Surrogate-model predictions

According to estimated r²SCAN+rVV10, PdTe(101̄0)/Sn(110) has a W_sep of 1.12 J/m^2.